Predictions of a model fitted to DFT for materials that may not exist.

KLi5Nb2V4O12 [P1], at 300 K; ML-r²SCAN; isotopically pure κ<sub>ph</sub> 7.1 W/m·K
Tm<sub>3</sub>Pr<sub>5</sub>O<sub>12</sub> [R-3, no. 148], temperature: 300; ML-r²SCAN; direction-averaged phonon thermal conductivity of the isotopically pure crystal at 300 K from the Boltzmann transport equation with r2SCAN 8.0 W/m·K
BaSr<sub>2</sub>CoF<sub>8</sub> [P-1, no. 2], temp. 300 K; ML-r²SCAN; isotopically pure κ<sub>ph</sub> 1.46 W/m·K
Sr4CoTaO8 [Cmmm], at 300 K; ML-r²SCAN; isotopically pure κ<sub>ph</sub> 6.7 W/m·K
AgCd<sub>2</sub>GaTe<sub>4</sub> [Pmn2<sub>1</sub>, no. 31], temperature: 300; ML-r2SCAN+rVV10; direction-averaged phonon thermal conductivity of the isotopically pure crystal at 300 K from the Boltzmann transport equation with r2SCAN 1.59 W/m·K
TmOCl [P4/nmm], temperature: 300; ML-r2SCAN+D4; direction-averaged phonon thermal conductivity of the isotopically pure crystal at 300 K from the Boltzmann transport equation with r2SCAN 5.7 W/m·K
Sc2InSe4 [P63/mmc]; ML-r2SCAN+rVV10; direction-averaged phonon thermal conductivity of the isotopically pure crystal at 300 K from the Boltzmann transport equation with r2SCAN 3.14 W/m·K
HfTaFeCoAs<sub>2</sub> [Pmn2<sub>1</sub>, no. 31]; ML-r²SCAN; direction-averaged phonon thermal conductivity of the isotopically pure crystal at 300 K from the Boltzmann transport equation with r2SCAN 15.0 W/m·K
Sr3Ag2Zn2P4 [P-3m1], at 300 K; ML-r2SCAN+rVV10; isotopically pure κ<sub>ph</sub> 3.3 W/m·K
Al<sub>2</sub>AgO<sub>6</sub> [Pbcn, no. 60], temperature: 300; ML-r²SCAN; direction-averaged phonon thermal conductivity of the isotopically pure crystal at 300 K from the Boltzmann transport equation with r2SCAN 14.4 W/m·K
AmOBr [P4/nmm, no. 129], temp. 300 K; ML-r2SCAN+rVV10; isotopically pure κ<sub>ph</sub> 4.8 W/m·K
ordered Cd<sub>0.5</sub>Zn<sub>0.5</sub>Te<sub>0.5</sub>Se<sub>0.5</sub> [R3m, no. 160]; ML-r²SCAN; direction-averaged phonon thermal conductivity of the isotopically pure crystal at 300 K from the Boltzmann transport equation with r2SCAN 6.7 W/m·K